# Values estimated by a neural network for known or invented materials (not first-principles results)

* FrInS3 in P21/c, at 300 K: ML-r2SCAN+rVV10 percentage of lattice thermal conductivity from wave-like tunnelling 26
* Cr$_{2}$PrInO$_{6}$ in P2$_{1}$/c, at a temperature of 300 K: ML-DFT-r2SCAN percentage of lattice thermal conductivity from wave-like tunnelling 7
* Mg$_{8}$ZnN$_{6}$ in P6$_{3}$/mcm, at a temperature of 300 K: ML-DFT-r2SCAN percentage of lattice thermal conductivity from wave-like tunnelling 11
* SbNa$_{2}$AlS$_{4}$ in P3$_{1}$21, at a temperature of 300 K: ML-DFT-r2SCAN percentage of lattice thermal conductivity from wave-like tunnelling 31
* ErMnO3 in Pnma, at 300 K: ML-r2SCAN+U percentage of lattice thermal conductivity from wave-like tunnelling 8
* AgPSO$_{6}$ in P312, at a temperature of 300 K: ML-DFT-r2SCAN percentage of lattice thermal conductivity from wave-like tunnelling 5
* La$_{9}$TbGd$_{3}$Sc$_{3}$O$_{24}$ in Pbcn, at a temperature of 300 K: ML-DFT-r2SCAN percentage of lattice thermal conductivity from wave-like tunnelling 25
* CaMnFe9S2O20 in Cmmm, at 300 K: ML-r2SCAN+U percentage of lattice thermal conductivity from wave-like tunnelling 23
* CsLaS2 in P21/c, at 300 K: ML-r2SCAN+rVV10 percentage of lattice thermal conductivity from wave-like tunnelling 11
* ScSb$_{3}$Te$_{6}$ in Cm, at a temperature of 300 K: ML-r2SCAN+rVV10 percentage of lattice thermal conductivity from wave-like tunnelling 11
* Rb2LiTlSn2Hg3S6 in C2/m, at 300 K: ML-DFT-r2SCAN percentage of lattice thermal conductivity from wave-like tunnelling 33
* Cd$_{3}$Hg$_{3}$Te$_{4}$Se$_{2}$ in P2$_{1}$/m, at a temperature of 300 K: ML-r2SCAN+rVV10 percentage of lattice thermal conductivity from wave-like tunnelling 32
* EuBi$_{2}$O$_{4}$I in P4/mmm, at a temperature of 300 K: ML-DFT-r2SCAN percentage of lattice thermal conductivity from wave-like tunnelling 3
* ZnIr2S4 in Fd-3m, at 300 K: ML-DFT-r2SCAN percentage of lattice thermal conductivity from wave-like tunnelling 1
* Be4TeSe3 in R3m, at 300 K: ML-r2SCAN+rVV10 percentage of lattice thermal conductivity from wave-like tunnelling 0
* ScMoN$_{3}$ in P2$_{1}$/m, at a temperature of 300 K: ML-DFT-r2SCAN percentage of lattice thermal conductivity from wave-like tunnelling 2
* Cs$_{2}$RbGePSe$_{7}$ in I2$_{1}$2$_{1}$2$_{1}$, at a temperature of 300 K: ML-r2SCAN+rVV10 percentage of lattice thermal conductivity from wave-like tunnelling 33
* LiScWS$_{4}$ in Imma, at a temperature of 300 K: ML-DFT-r2SCAN percentage of lattice thermal conductivity from wave-like tunnelling 3
* SrAgScTe$_{3}$ in P2$_{1}$/m, at a temperature of 300 K: ML-DFT-r2SCAN percentage of lattice thermal conductivity from wave-like tunnelling 13
* MgZrCo$_{2}$Sb$_{2}$ in I$\bar{4}$2d, at a temperature of 300 K: ML-DFT-r2SCAN percentage of lattice thermal conductivity from wave-like tunnelling 2
* CaCoH5 in Pna21, at 300 K: ML-DFT-r2SCAN percentage of lattice thermal conductivity from wave-like tunnelling 7
* LiTlSiTe$_{4}$ in Pnma, at a temperature of 300 K: ML-DFT-r2SCAN percentage of lattice thermal conductivity from wave-like tunnelling 27
* RuAlCrO$_{6}$ in P4$_{2}$nm, at a temperature of 300 K: ML-DFT-r2SCAN percentage of lattice thermal conductivity from wave-like tunnelling 3
* MgMnCoO$_{4}$ in Ibam, at a temperature of 300 K: ML-r2SCAN+U percentage of lattice thermal conductivity from wave-like tunnelling 2
* Ba$_{8}$Ru$_{2}$WO$_{15}$ in P2$_{1}$/c, at a temperature of 300 K: ML-DFT-r2SCAN percentage of lattice thermal conductivity from wave-like tunnelling 30
* MgTe$_{2}$O$_{7}$ in P2$_{1}$/c, at a temperature of 300 K: ML-DFT-r2SCAN percentage of lattice thermal conductivity from wave-like tunnelling 4
* BiGaSO$_{6}$ in P$\bar{3}$1c, at a temperature of 300 K: ML-DFT-r2SCAN percentage of lattice thermal conductivity from wave-like tunnelling 10
* Ga$_{2}$HfO$_{5}$ in C2/c, at a temperature of 300 K: ML-DFT-r2SCAN percentage of lattice thermal conductivity from wave-like tunnelling 19
* Sr$_{11}$Mg$_{3}$Cu$_{3}$O$_{17}$ in Pm, at a temperature of 300 K: ML-DFT-r2SCAN percentage of lattice thermal conductivity from wave-like tunnelling 19
* Gd$_{2}$Mg$_{2}$GeO$_{7}$ in P$\bar{4}$2$_{1}$m, at a temperature of 300 K: ML-DFT-r2SCAN percentage of lattice thermal conductivity from wave-like tunnelling 18
* Mn$_{2}$PtS$_{6}$ in C2/m, at a temperature of 300 K: ML-r2SCAN+rVV10 percentage of lattice thermal conductivity from wave-like tunnelling 0
* Ba$_{2}$Tb$_{2}$Sc$_{4}$Pd$_{3}$O$_{16}$ in P2$_{1}$/c, at a temperature of 300 K: ML-DFT-r2SCAN percentage of lattice thermal conductivity from wave-like tunnelling 23